Surrogate-model predictions

[ML-predicted HSE06] anatase TiO2 (space group I41/amd), In_Ti-N_i pair: complex binding energy with E_F at the host's own trapped hole's level = 0.26 eV
[ML-estimated r2SCAN] InGaZnO4 (space group P2/m), interstitial As diffusion, ordered crystalline, charge +5: diffusion barrier = 1.96 eV